Properties predicted by machine learning (not simulated directly).

crystal  symmetry  case  functional  remark  result
titanium  P6_3/mmc  dilute Cu impurity  ML-DFT-r2SCAN  -  impurity solution energy relative to its pure element 0.38 eV
Cu2NiY2(20-1) surface  C2/m  -  ML-DFT-r2SCAN  -  surface energy γ 1.09 J/m2
Ti3Li2N4  R-3m  -  ML-DFT-r2SCAN  -  bulk modulus 184 GPa
As25Te11Se64 glass (at.%)  -  -  ML-DFT-HSE06  a learned potential made the glass  predicted bandgap without tail states 1.93 eV
Sc2Cd3In3  Pmmm  -  ML-DFT-r2SCAN  -  intrinsic resistivity at 300 K 13.1 uOhm cm
CuZn(110) on top of NaTaO3(120)  -  -  ML-r2SCAN+rVV10 with HSE06 band edges  -  Schottky barrier height for electrons 0.13 eV
MoAlSr2O6  I4/mmm  -  ML-r2SCAN+U and HSE06  -  static dielectric constant κ 25.3
P21/m ZrSe3(001) on Fd-3m Si(100), fit 4  -  -  ML-r2SCAN+rVV10 with HSE06 band edges  -  valence band offset ΔE_v (positive if lower in Si) -0.07 eV
amorphous Al68Hf14Sr10Ta8 oxide  -  -  ML-r2SCAN+rVV10  a learned potential made the glass  Young's modulus (Y) 131 GPa
Sc5AsS4  Immm  -  ML-r2SCAN+rVV10  -  shear modulus 63 GPa
Ge3Te9As3Ru  P4/mmm  -  ML-DFT-r2SCAN  -  bulk modulus 49.6 GPa
Ga0.75In0.25As/In0.3125Al0.6875As0.875Sb0.125 heterostructure on GaSb(001)  -  -  ML-HSE06 with spin–orbit coupling  this method failed a lab check  conduction band offset ΔE_c (positive if lower in In0.25Ga0.75As) 0.73 eV